Machine-learning estimates, not calculations

| Compound | Symmetry | Case | Theory | Result |
|---|---|---|---|---|
| monoclinic HfO2 | - | O interstitial directly beside O occupying one Hf site | surrogate HSE06 | binding energy (positive if they attract) (O_Hf(-2) + O_i(-2) → O_Hf–O_i(-4)) 0.5 eV |
| wurtzite GaN | P63mc | interstitial Li and a single N interstitial side by side | surrogate HSE06 | binding energy (positive if they attract) (Li_i(+1) + N_i(+1) → Li_i–N_i(+2)) -0.36 eV |
| cubic In2O3 | - | nearest-neighbour pair of the Y-on-In substitution and the F_i defect | ML-estimated HSE06 | binding energy of the complex formed via Y_In(0) + F_i(-1) → Y_In–F_i(-1) 0.5 eV |
| diamond cubic Si | - | As on Si's site next to interstitial K | ML-predicted HSE06 | energy gain upon As_Si(+1) + K_i(+1) → As_Si–K_i(+2) -0.39 eV |
| zincite (ZnO) | - | S on O's site next to interstitial Ni | ML-HSE06 | binding energy (positive if they attract) (S_O(0) + Ni_i(+1) → S_O–Ni_i(+1)) 0.15 eV |
| ZrSiO4 | I41/amd | Zn_Si-V_Si pair | ML-estimated HSE06 | binding energy associated with Zn_Si(-2) + v_Si(0) → Zn_Si–v_Si(-2) 0.48 eV |
| 4H-SiC | - | Ti atom occupying a C site next to a Ti_Si substitution | ML-estimated HSE06 | stabilization energy of the pair in Ti_C(+1) + Ti_Si(0) → Ti_C–Ti_Si(+1) 0.7 eV |
| 2H-WS2 | - | F_S-Mg_W pair | estimated HSE06 | binding energy (positive if they attract) (F_S(+1) + Mg_W(-2) → F_S–Mg_W(-1)) 2.32 eV |
| Hf0.5Zr0.5O2 in hafnia's polar orthorhombic form, with Hf and Zr in alternate (001) planes | - | complex of As on the Zr site and Ti substituting for Zr | ML-estimated HSE06 | pair binding energy (As_Zr(+1) + Ti_Zr(+1) → As_Zr–Ti_Zr(+2)) 0.26 eV |
| zinc-blende GaAs | - | 1NN complex of Ag on the Ga sublattice with one Ga atom in place of a host As atom | estimated HSE06 | energy gain upon Ag_Ga(-1) + Ga_As(0) → Ag_Ga–Ga_As(-1) 1.01 eV |
| α-quartz SiO2 | - | Sb on Si's site next to Sc on Si's site | ML-estimated HSE06 | binding energy for Sb_Si(-1) + Sc_Si(-1) → Sb_Si–Sc_Si(-2) -0.48 eV |
| β-Si3N4 | P63/m | V_N defect directly beside the Hf_Si substitutional defect | ML-HSE06 | binding energy of the -1 complex 2.04 eV |
| alpha-Al2O3 | R-3c | C occupying one O site immediately neighbouring Nb substituting for Al | ML-estimated HSE06 | binding energy of the +8 complex -3.27 eV |
| wurtzite AlN | - | Re in place of one Al atom beside Mn replacing an Al atom | estimated HSE06 | binding energy (positive if they attract) (Mn_Al(-1) + Re_Al(0) → Mn_Al–Re_Al(-1)) 0.46 eV |
| h-BN | P63/mmc | single C atom replacing B immediately neighbouring substitutional Si on the B site | ML-predicted HSE06 | reaction energy gain for C_B(+1) + Si_B(0) → C_B–Si_B(+1) 0.36 eV |
| hexagonal La2O3 | - | Ca on La's site next to In on La's site | ML-predicted HSE06 | E_B (neutral) 0.27 eV |
| quartz-type GeO2 | - | Cr atom at an interstitial site next to interstitial O | ML-predicted HSE06 | reaction energy gain for Cr_i(+2) + O_i(0) → Cr_i–O_i(+2) 0.92 eV |
| C | Fd-3m | Se_C-Na_i pair | estimated HSE06 | binding energy, neutral complex from neutral partners 1.22 eV |
| MgO | Fm-3m | N interstitial and one Li atom in place of a host Mg atom side by side | surrogate HSE06 | binding energy (positive if they attract) (Li_Mg(-1) + N_i(0) → Li_Mg–N_i(-1)) 0.37 eV |
| InGaZnO4 | P2/m | nearest-neighbour configuration of an extra O atom between lattice sites and Fe occupying one Zn site, an ordered alloy | surrogate HSE06 | binding energy of the complex formed via Fe_Zn(+1) + O_i(+1) → Fe_Zn–O_i(+2) -0.29 eV |
| rutile SnO2 | - | La at a Sn site paired with Sb at a Sn site | estimated HSE06 | binding energy (positive if they attract) (La_Sn(0) + Sb_Sn(+1) → La_Sn–Sb_Sn(+1)) 0.3 eV |